Estimated by a model fitted to DFT

monoclinic HfO2 (space group P21/c), interstitial Cr next to interstitial H
functional: ML-HSE
binding energy (positive if they attract) (Cr_i(+1) + H_i(+1) → Cr_i–H_i(+2)): -0.1 eV

GaN, pair made of Lu replacing Ga and vanadium in an interstitial position
functional: ML-estimated HSE
binding energy (positive if they attract) (between neutral defects): 0.42 eV

4H-SiC, pair made of Cl replacing C and Ti replacing Si
functional: surrogate HSE
binding energy (positive if they attract) (Cl_C(-1) + Ti_Si(0) → Cl_C–Ti_Si(-1)): 1.51 eV

GaAs, pair made of Sn replacing Ga and Cr in an interstitial position
functional: ML-predicted HSE
binding energy (positive if they attract) (between neutral defects): 0.1 eV